Surrogate-model predictions for known or invented materials (not calculations)

At the ML-r²SCAN+rVV10 level, CuO₅N₂H₅I in No. 2 shows an estimated direct gap E_g,dir with spin-orbit coupling included of 1.67 eV.